Properties predicted by machine learning for materials that may not exist (not first-principles results)

Compound, Space group, Theory, Maximum thickness-mode electromechanical coupling coefficient k_t² [%]
Al6Y2CaBaS14, "P1, #1", ML-DFT-r2SCAN, 2.7
BaCaZnAs2, P1, ML-r²SCAN+rVV10 and r²SCAN, 8.8
ThZr3O8, P1, ML-DFT-r2SCAN, 3.9
HgCu2Br4, "I-42m, #121", ML-r²SCAN+rVV10 and r²SCAN, 3.2
MgSr2As2, "Cmc2_1, #36", ML-r²SCAN+rVV10 and r²SCAN, 2.5
BaTa7Ag21Te15Se14, Pc, ML-r²SCAN+rVV10 and r²SCAN, 0.4
ZnCaS2, "Pna2_1, #33", ML-DFT-r2SCAN, 12.1
MgAu2(SO4)4, Fdd2, ML-DFT-r2SCAN, 0.3
ordered Mg0.125Zn0.875Te, "F-43m, #216", ML-r²SCAN+rVV10 and r²SCAN, 0.0
AlAgP2S6, "C2, #5", ML-r²SCAN+rVV10 and r²SCAN, 0.1
NaBa3Be3B3O9F4, "R3m, #160", ML-DFT-r2SCAN, 3.5
YBO2Te, "Cmc2_1, #36", ML-DFT-r2SCAN, 0.0
AlAgSeTe, "Cc, #9", ML-DFT-r2SCAN, 0.5
ZnCaO2, "Pna2_1, #33", ML-DFT-r2SCAN, 26.3
K3Sb3O12B2, "P-62m, #189", ML-DFT-r2SCAN, 0.0
RbPF4, "Cm, #8", ML-DFT-r2SCAN, 6.4
InCuBa2S4, "Pna2_1, #33", ML-r²SCAN and HSE06, 2.1
SnZn2GeSb4, "I-4, #82", ML-DFT-r2SCAN, 0.1
PoF4, "P2_12_12_1, #19", ML-r²SCAN+rVV10 and r²SCAN, 0.9
VScN3, "P1, #1", ML-DFT-r2SCAN, 14.3
GaScZr4O10, "Cm, #8", ML-r²SCAN+U and HSE06, 2.9
Ti2Zr2TmYO10, "Cc, #9", ML-r²SCAN+U and HSE06, 0.8
Pa2Sr3BaO, "P2_1, #4", ML-r²SCAN+rVV10 and r²SCAN, 1.4
ZnAl2SiN4, I-42m, ML-DFT-r2SCAN, 0.7